Estimates, from a fitted model

ML-estimated Debye temperature θ_D [kelvins]:
PtZnSi3 (I4mm) 370
Sn3Ba5S12 210
C7H4SFN2 260
AgBiK 150
CoSbPd (#216) 270
Y0.192Ho0.768Te 180
Nb2In0.1Sn0.9C 370
H7C10Cl2OF2 220
K0.95Ni1.86S0.08Se1.92 210
Co(RhGe)6 340
Pd17S15 300
Au0.2Pd0.8Te2 200
LiMnBi4O8 (I4/mmm) 260
TiLa3Cl3 220
Cd2Sr2P3 (#12) 290
Ga0.2Fe0.8 390